Estimated by a model fitted to DFT

wurtzite gallium(III) nitride (#186), interstitial zirconium (Zr_i) diffusion, +3 charge state / ML-predicted hybrid DFT (HSE06) / migration barrier 1.8 eV
fcc gold (#225), V_Au-mediated Na_Au diffusion / estimated DFT (r2SCAN) / migration barrier 0.9 eV
4H-silicon carbide (#186), interstitial nickel (Ni_i) diffusion, +2 charge state / surrogate DFT (r2SCAN) / migration barrier 2.38 eV
corundum aluminium oxide (#167), interstitial antimony (Sb_i) diffusion, +3 charge state / surrogate hybrid DFT (HSE06) / migration barrier 2.85 eV
zinc-blende indium(III) phosphide (#216), interstitial tungsten (W_i) diffusion, +6 charge state / ML-DFT (r2SCAN) / migration barrier 2.57 eV
tetragonal zirconium oxide (#137), interstitial hafnium (Hf_i) diffusion, +2 charge state / surrogate hybrid DFT (HSE06) / migration barrier 2.3 eV
In2O3 (Ia-3), Sn migration by the interstitial mechanism, bixbyite, charge +2 / estimated DFT (r2SCAN) / migration barrier 1.38 eV
diamond-cubic germanium (#227), V_Ge-mediated Cu_Ge diffusion, +1 charge state / ML-hybrid DFT (HSE06) / migration barrier 0.86 eV